Estimated by a model fitted to DFT

formula; case; theory; remark; result
zinc-blende ZnSe; interstitial Au atoms in the -1 charge state; ML-predicted r2SCAN; -; migration enthalpy 0.73 eV
monoclinic ZrO2; hydrogen atom at an interstitial site beside a tin atom occupying a zirconium site; estimated HSE06; shallow levels aren't counted; +1/-1 level below the conduction band minimum 1.39 eV
wurtzite AlN; Al on N's site next to S on N's site; surrogate HSE06; -; binding energy (attraction positive) for Al_N(+1) + S_N(+1) → Al_N–S_N(+2) -0.14 eV
bixbyite Sc2O3; Ca atom at an interstitial site carrying total charge +2; ML-predicted HSE06; -; migration energy 1.84 eV